Estimates for ideal, clean interfaces

Within ML-predicted r2SCAN+rVV10, R-3c Ti2O3(0001) on C2/c Pd5B2(201) is found to have a work of separation per unit area of 2.6 J/m².
Within ML-predicted r2SCAN+rVV10, Pa-3 PdSb2(100) on P-6m2 WN(10-10) is found to have a work of separation per unit area of 0.9 J/m².
Within ML-predicted r2SCAN+rVV10, cubic Ge(100) covered by cubic ZrIr3(100) (remark: this method failed a lab check: work of separation) is found to have a work of separation per unit area of 4.6 J/m².
monoclinic Y2Si2O7(110) covered by rhombohedral CuInO2(01-12) was studied in ML-predicted r2SCAN+rVV10, where its work of separation per unit area equals 1.1 J/m².
cubic HoTl(100) covered by rhombohedral Y2C(10-14) was studied in ML-predicted r2SCAN+rVV10, where its work of separation per unit area equals 2.2 J/m².
Within ML-predicted r2SCAN+rVV10, monoclinic Ni3Sn4(100) covered by C40 NbGe2(10-10) is found to have a work of separation per unit area of 2.9 J/m².
Within ML-predicted r2SCAN+rVV10, wurtzite-derived Mg2PN3(100) covered by tetragonal NbPd3(112) (remark: this method failed a lab check: work of separation) is found to have a work of separation per unit area of 2 J/m².
P42/mnm SnO2(100) on P4/nmm SrHBr(001) was studied in ML-predicted r2SCAN+rVV10, where its work of separation per unit area equals 0.3 J/m².
Within ML-predicted r2SCAN+rVV10, rhombohedral BiI3(0001) covered by WC-type ZrTe(10-10) (remark: this method failed a lab check: work of separation) is found to have a work of separation per unit area of 0.3 J/m².
B2 TbMg(100) covered by cubic YPd3(100) was studied in ML-predicted r2SCAN+rVV10, where its work of separation per unit area equals 3.6 J/m².
Fm-3m Rh(111) on C2/m Gd3BiO3(20-1) was studied in ML-predicted r2SCAN+rVV10 (remark: this method failed a lab check: work of separation), where its work of separation per unit area equals 3.2 J/m².
Mg(0001) on Ga2O3(100) (β-gallia structure) was studied in ML-predicted r2SCAN+rVV10 (remark: this method failed a lab check: a work of adhesion's change between two substrates), where its interface separation energy equals 0.7 J/m².
I4/mmm WSi2(101) on P63/mmc NiAs(10-11) was studied in ML-predicted r2SCAN+rVV10, where its work of separation per unit area equals 2.6 J/m².
cubic NaCl(110) covered by rock-salt PaN(100) was studied in ML-predicted r2SCAN+rVV10 (remark: this method failed a lab check: work of separation), where its work of separation per unit area equals 0.6 J/m².
orthorhombic Sr3GeO(100) covered by cubic Ge(110) was studied in ML-predicted r2SCAN+rVV10, where its work of separation per unit area equals 1.6 J/m².
tetragonal WSi2(110) covered by orthorhombic SrSn(111) was studied in ML-predicted r2SCAN+rVV10, where its work of separation per unit area equals 1.8 J/m².
Within ML-predicted r2SCAN+rVV10, I4/mcm Co2B(101) on I4/mmm CaO2(001) (remark: this method failed a lab check: work of separation) is found to have a work of separation per unit area of 3.6 J/m².
Within ML-predicted r2SCAN+rVV10, orthorhombic Y4C5(010) covered by fcc Pt(100) is found to have a work of separation per unit area of 4.3 J/m².
Fm-3m PbS(100) on Pm-3m SrTiO3(110) was studied in ML-predicted r2SCAN+rVV10, where its work of separation per unit area equals 0.7 J/m².
P63/mmc Zr(0001) on Pm-3m ScPd3(111) was studied in ML-predicted r2SCAN+rVV10, where its work of separation per unit area equals 3.9 J/m².
trigonal TiTe2(0001) covered by bcc Li(111) was studied in ML-predicted r2SCAN+rVV10, where its work of separation per unit area equals 1.5 J/m².
Within ML-predicted r2SCAN+rVV10, Ir(001) on top of SnO2(101) (remark: this method failed a lab check: a work of adhesion's change between two substrates) is found to have an interface separation energy of 2.3 J/m².
Ni(111) on top of MgB2(10−11) was studied in ML-predicted r2SCAN+rVV10 (remark: this method has passed no lab check, and failed one on pairs that react), where its interface separation energy equals 4.1 J/m².
Within ML-predicted r2SCAN+rVV10, Pm-3m SmRh(111) on Pm-3m LaCd(111) is found to have a work of separation per unit area of 2.8 J/m².
Within ML-predicted r2SCAN+rVV10, rock-salt LiF(100) covered by cubic LiZn(100) (remark: this method failed a lab check: work of separation) is found to have a work of separation per unit area of 0.4 J/m².
Within ML-predicted r2SCAN+rVV10, tetragonal Ga2AsP(001) [zincblende (100)] covered by cubic Cu3NbS4(100) is found to have a work of separation per unit area of 1.1 J/m².
tetragonal ZrO2(101) covered by cubic TbHg(100) was studied in ML-predicted r2SCAN+rVV10 (remark: this method failed a lab check: work of separation), where its work of separation per unit area equals 1.8 J/m².
trigonal Sb2Te(0001) covered by orthorhombic V6Si5(011) was studied in ML-predicted r2SCAN+rVV10, where its work of separation per unit area equals 1.6 J/m².
Within ML-predicted r2SCAN+rVV10, tetragonal Mo2B(101) covered by tetragonal Zr3Ge(100) is found to have a work of separation per unit area of 4.4 J/m².
Within ML-predicted r2SCAN+rVV10, tetragonal GeO2(100) covered by hexagonal TaB2(10-11) (remark: this method failed a lab check: work of separation) is found to have a work of separation per unit area of 1 J/m².
rhombohedral Sb(01-15) covered by hexagonal Ru(10-11) was studied in ML-predicted r2SCAN+rVV10, where its work of separation per unit area equals 2.6 J/m².
Pmn21 Cu2HgSiSe4(010) on Fm-3m CaF2(111) was studied in ML-predicted r2SCAN+rVV10, where its work of separation per unit area equals 0.3 J/m².